## α-sodium monouranate
ML-r2SCAN results
zero-point energy (ZPE): 55.1 meV/atom

## molybdenum trisulphide [P6₃/m]
ML-r2SCAN results
zero-point energy (ZPE): 48.7 meV/atom

## Ge₃O₁₁PdSrY₂ [P-1]
ML-r2SCAN results
zero-point energy (ZPE): 67.4 meV/atom

## SrHg2F8 [I422]
ML-r2SCAN results
zero-point energy (ZPE): 40.1 meV/atom